Learned estimates of DFT results for possibly hypothetical materials:

- Na2PdH6 in Fm-3m, (110) surface: ML-r2SCAN meta-GGA ionization potential 6.30 eV
- orthorhombic EuV2O9I(210) surface in Pbcm, No. 57: ML-r2SCAN meta-GGA ionization potential 7.65 eV
- triclinic Re3S4Au(001) surface in P-1, No. 2: ML-r2SCAN+rVV10 ionization potential 5.42 eV
- monoclinic PaGeO4Cl(131) surface in C2/m, No. 12: ML-r2SCAN meta-GGA ionization potential 7.74 eV
- orthorhombic Li2SiTeO2(100) surface in Cmc2_1, No. 36: ML-r2SCAN+rVV10 ionization potential 5.28 eV
- BaSe in F-43m, (311) surface: ML-r2SCAN meta-GGA ionization potential 4.20 eV
- SrAgVO4 in Cmcm, (100) surface: ML-r2SCAN meta-GGA ionization potential 6.01 eV
- monoclinic ZnBa2TeO6(110) surface in C2/m, No. 12: ML-r2SCAN meta-GGA ionization potential 4.94 eV
- BaY2S4 in P-4m2, (112) surface: ML-r2SCAN+rVV10 ionization potential 5.25 eV
- LiAsTeO6 in P-31c, (0001) surface: ML-r2SCAN meta-GGA ionization potential 8.06 eV
- Rb2BaAg6O12 in P21/c, (10-2) surface: ML-r2SCAN+rVV10 ionization potential 5.00 eV
- monoclinic MnMgLa2O6(11-2) surface in P2_1/c, No. 14: ML-r2SCAN+U ionization potential 6.09 eV
- triclinic Cu2LaNO6(011) surface in P-1, No. 2: ML-r2SCAN+U ionization potential 6.27 eV
- rhombohedral Pb2SI2(10-14) surface in R-3m, No. 166: ML-r2SCAN+rVV10 ionization potential 5.67 eV
- rhombohedral ThBeSiO5(01-12) surface in R-3m, No. 166: ML-r2SCAN meta-GGA ionization potential 6.77 eV
- tetragonal BeMg3O4(102) surface in I-42m, No. 121: ML-r2SCAN meta-GGA ionization potential 5.68 eV
- monoclinic Ta2IrFeO8(021) surface in P2, No. 3: ML-r2SCAN+U ionization potential 5.86 eV
- monoclinic BiIn2SbO6(10-1) surface in P2/c, No. 13: ML-r2SCAN meta-GGA ionization potential 5.20 eV
- C2MnO6 in P-31m, (10-11) surface: ML-r2SCAN meta-GGA ionization potential 7.75 eV
- tetragonal strontium oxyorthosilicate(001) surface in P4/ncc, No. 130: ML-r2SCAN meta-GGA ionization potential 2.99 eV
- triclinic As7H17C21(110) surface in P1, No. 1: ML-r2SCAN+rVV10 ionization potential 5.21 eV
- tetragonal Ga2AgLiS4(110) surface in I-4, No. 82: ML-r2SCAN meta-GGA ionization potential 6.21 eV
- tetragonal GaZn2LiO4(102) surface in I-42m, No. 121: ML-r2SCAN+U ionization potential 6.12 eV
- triclinic BiNiO5As(100) surface in P-1, No. 2: ML-r2SCAN meta-GGA ionization potential 5.65 eV
- tetragonal HfLi2GeO5(001) surface in P4/nmm, No. 129: ML-r2SCAN meta-GGA ionization potential 5.55 eV
- monoclinic AlAgO2S6(12-1) surface in C2, No. 5: ML-r2SCAN+rVV10 ionization potential 5.74 eV
- monoclinic Pt2Ti5O14(10-1) surface in P2_1/c, No. 14: ML-r2SCAN meta-GGA ionization potential 6.93 eV
- trigonal Nb2BeO6(0001) surface in P-3m1, No. 164: ML-r2SCAN meta-GGA ionization potential 8.63 eV
- hexagonal TlBrF6·3H2O(10-10) surface in P6_3mc, No. 186: ML-r2SCAN+rVV10 ionization potential 8.18 eV
- monoclinic AlMgCaLiSe4(010) surface in Pc, No. 7: ML-DFT (PBEsol) ionization potential 5.87 eV
- tetragonal SnGeO4(100) surface in I-4, No. 82: ML-r2SCAN meta-GGA ionization potential 8.46 eV
- rhombohedral BaCs4Br6(11-20) surface in R-3c, No. 167: ML-r2SCAN+rVV10 ionization potential 6.03 eV